A fitted model's guesses for real and hypothetical materials (not calculations):

ML-r2SCAN+U gives rhombohedral BiCr(BO₃)₂ (R3̄, rhombohedral) (remark: without LO-TO splitting) a highest zone-center phonon of 1235 cm-1.
ML-r2SCAN predicts that orthorhombic Ba₂Sc₂O₅ (Pbam, orthorhombic) (remark: without LO-TO splitting) has a highest zone-center phonon of 702 cm-1.